{"formula": "In0.6875Al0.125Ga0.1875P/In0.5Al0.5As0.5Sb0.5 on InAs(110)", "xc": "ML-HSE06 + spin-orbit coupling", "remark": "this method failed a lab check", "valence band offset ΔEv (positive if lower in In₀.₅Al₀.₅As₀.₅Sb₀.₅) [eV]": -0.4}
{"formula": "In₀.₈₁₂₅Ga₀.₁₈₇₅As/In₀.₁₈₇₅Al₀.₈₁₂₅As₀.₉₃₇₅Sb₀.₀₆₂₅, (001) orientation, at the in-plane lattice constant of In₀.₂₅Al₀.₇₅As", "xc": "ML-HSE06 + spin-orbit coupling", "remark": "this method failed a lab check", "valence band offset ΔEv (positive if lower in In₀.₁₈₇₅Al₀.₈₁₂₅As₀.₉₃₇₅Sb₀.₀₆₂₅) [eV]": 0.5}
{"formula": "Al0.875Ga0.125P0.75Sb0.25/ZnS0.5Se0.4375Te0.0625 on Ge(001)", "xc": "ML-HSE06 + spin-orbit coupling", "remark": "this method failed a lab check", "valence band offset ΔEv (positive if lower in ZnS₀.₅Se₀.₄₃₇₅Te₀.₀₆₂₅) [eV]": 0.7}
{"formula": "In₀.₈₇₅Ga₀.₁₂₅As/InP, (001) orientation, at the in-plane lattice constant of In₀.₅Al₀.₅As", "xc": "ML-HSE06 + spin-orbit coupling", "remark": "this method failed a lab check", "valence band offset ΔEv (positive if lower in InP) [eV]": 0.6}
{"formula": "In₀.₆₈₇₅Ga₀.₃₁₂₅As/In₀.₂₅Al₀.₇₅As₀.₁₈₇₅Sb₀.₈₁₂₅, (001) orientation, at the in-plane lattice constant of InAs", "xc": "ML-HSE06 + spin-orbit coupling", "remark": "this method failed a lab check", "valence band offset ΔEv (positive if lower in In₀.₂₅Al₀.₇₅As₀.₁₈₇₅Sb₀.₈₁₂₅) [eV]": -0.2}
{"formula": "GaP0.25Sb0.75/Al0.3125Ga0.6875As0.125Sb0.875 on InP(001)", "xc": "ML-HSE06 + spin-orbit coupling", "remark": "this method failed a lab check", "valence band offset ΔEv (positive if lower in Al₀.₃₁₂₅Ga₀.₆₈₇₅As₀.₁₂₅Sb₀.₈₇₅) [eV]": -0.1}
{"formula": "CdTe/Hg₀.₃₇₅Cd₀.₆₂₅S₀.₂₅Te₀.₇₅, (001) orientation, at the in-plane lattice constant of MgTe", "xc": "ML-HSE06 + spin-orbit coupling", "remark": "this method failed a lab check", "valence band offset ΔEv (positive if lower in Hg₀.₃₇₅Cd₀.₆₂₅S₀.₂₅Te₀.₇₅) [eV]": 0.0}
{"formula": "Al0.0625Ga0.9375As0.625P0.375/In0.125Al0.875P0.875Sb0.125 on Ge(110)", "xc": "ML-HSE06 + spin-orbit coupling", "remark": "this method failed a lab check", "valence band offset ΔEv (positive if lower in In₀.₁₂₅Al₀.₈₇₅P₀.₈₇₅Sb₀.₁₂₅) [eV]": 0.4}
{"formula": "In0.5Al0.5P/GaAs on In0.1875Al0.8125P(001)", "xc": "ML-HSE06 + spin-orbit coupling", "remark": "this method failed a lab check", "valence band offset ΔEv (positive if lower in GaAs) [eV]": -0.8}
{"formula": "Ge₀.₈₇₅Sn₀.₁₂₅/Si₀.₇₅Ge₀.₂₅, (110) orientation, at the in-plane lattice constant of Si₀.₂₅Ge₀.₇₅", "xc": "ML-HSE06 + spin-orbit coupling", "remark": "this method failed a lab check", "valence band offset ΔEv (positive if lower in Si₀.₇₅Ge₀.₂₅) [eV]": 0.8}
{"formula": "In₀.₃₁₂₅Ga₀.₆₈₇₅As₀.₈₇₅P₀.₁₂₅/Al₀.₁₂₅Ga₀.₈₇₅As, (001) orientation, at the in-plane lattice constant of InP", "xc": "ML-HSE06 + spin-orbit coupling", "remark": "this method failed a lab check", "valence band offset ΔEv (positive if lower in Al₀.₁₂₅Ga₀.₈₇₅As) [eV]": -0.1}
{"formula": "In₀.₇₅Al₀.₂₅P/Si₀.₂₁₈₇₅Ge₀.₇₈₁₂₅, (001) orientation, at the in-plane lattice constant of AlAs₀.₄₃₇₅Sb₀.₅₆₂₅", "xc": "ML-HSE06 + spin-orbit coupling", "remark": "this method failed a lab check", "valence band offset ΔEv (positive if lower in Si₀.₂₁₈₇₅Ge₀.₇₈₁₂₅) [eV]": -1.0}